# Machine-learning estimates for materials that may not exist (not simulated directly)

With ML-r2SCAN+rVV10, we obtain for a-Ti$_{29}$K$_{8.7}$O$_{62.3}$ (remark: a learned potential made the glass) a formation energy of -3.21 eV/atom.